Estimated by a model fitted to DFT

Calculations on Fe migration by the vacancy mechanism in SiC (P63mc) (4H, on Si's site, paired with a vacancy of Si, charge -1) with ML-estimated hybrid DFT (HSE06) yield a migration barrier of 4.04 eV.